Machine-learning estimates, not calculations

Zr(10-10)/Nb2C(100) was studied in ML-estimated r2SCAN+rVV10, where its work of separation per unit area equals 5.48 J m-2. FeNi3(111)/AlPO4(0001) was studied in ML-estimated r2SCAN+rVV10 (remark: this method failed a lab check: work of separation), where its work of separation per unit area equals 1.75 J m-2. Within ML-estimated r2SCAN+rVV10, Ni3Sn4(100)/Sr2Ru3O10(100) is found to have a work of separation per unit area of 1.68 J m-2. Within ML-estimated r2SCAN+rVV10, P-3m1 Ta2C(01-11) on P42/mnm RuO2(110) is found to have a work of separation per unit area of 3.65 J m-2. hexagonal La(0001)/SrHg(111) was studied in ML-estimated r2SCAN+rVV10, where its work of separation per unit area equals 1.53 J m-2. Re(10-10)/SrZnO2(001) was studied in ML-estimated r2SCAN+rVV10 (remark: this method failed a lab check: work of separation), where its work of separation per unit area equals 1.92 J m-2. Within ML-estimated r2SCAN+rVV10, Ta(110) deposited on YB-terminated aluminium diboride-type YB2(11−21) (remark: this method has passed no lab check, and failed one on pairs that react) is found to have an interface separation energy of 4.01 J m-2. Within ML-estimated r2SCAN+rVV10, Pm-3m HfRu(111) on R-3c Al2O3(0001) (remark: this method failed a lab check: work of separation) is found to have a work of separation per unit area of 3.45 J m-2. Dy(10-10)/Gd2BiO2(001) was studied in ML-estimated r2SCAN+rVV10, where its work of separation per unit area equals 2.57 J m-2. GaSb(110)/CsF(100) was studied in ML-estimated r2SCAN+rVV10, where its work of separation per unit area equals 0.18 J m-2. Within ML-estimated r2SCAN+rVV10, Ti(0001) deposited on Al2O3(100) (β-gallia type) (remark: this method failed a lab check: a work of adhesion's change between two substrates) is found to have an interface separation energy of 1.28 J m-2. Mg(0001) deposited on Mo-terminated A15-type Mo3Si(110) was studied in ML-estimated r2SCAN+rVV10 (remark: this method has passed no lab check, and failed one on pairs that react), where its interface separation energy equals 2.62 J m-2.